Learned estimates of DFT results for materials that may not exist (not calculations)

Calculations on monolayer Bi2Se3 on NbC(100) with ML-r2SCAN+rVV10 yield a unrelaxed work of separation of 0.66 J/m². Calculations on Bi3Cr2Se (#194) with ML-r²SCAN yield a resistivity at 300 K of 66 μΩ cm. Calculations on the neutral v_S defect in In2S3 (#9) (under sulfur-rich conditions) with ML-r²SCAN yield a formation energy of 1.30 eV. With ML-r2SCAN+rVV10 with HSE06 band edges, we obtain for the R-3m CdCN2(01-12)/I-4 ZnAl2Se4(100) interface a valence offset (film less substrate) of 1.90 eV. With ML-HSE06 + SOC, we obtain for the InP–AlSb heterointerface, coherently strained to (001)-oriented InAs (remark: this method failed a lab check) a hole barrier from the first layer into the second of -0.51 eV. With ML-r2SCAN+rVV10, we obtain for Ba2NdN2 (#190) a shear modulus of 11.0 GPa. Calculations on I4/mmm MoSi2(001)/Pnma YCuSe2(100) with ML-r2SCAN+rVV10 with HSE06 band edges (remark: this method failed a lab check) yield an electron barrier of 0.92 eV. Calculations on C5H10ErNO8 (#4) with ML-r2SCAN+rVV10 yield a hole mass of 8.7 m_e. With ML-HSE06, we obtain for Sr3P3N7 (#13) an electronic permittivity of 4.09. Calculations on GeMg4Sn (F-43m) with ML-r²SCAN yield a plasma frequency of 1.90 eV. With ML-r2SCAN+rVV10, we obtain for the neutral v_Te defect in Ac2Te3 (#62) (under tellurium-rich conditions) a formation energy of 3.17 eV. Calculations on the Ni(100)/ML h-BN contact with ML-r2SCAN+rVV10 yield a unrelaxed work of separation of 0.83 J/m².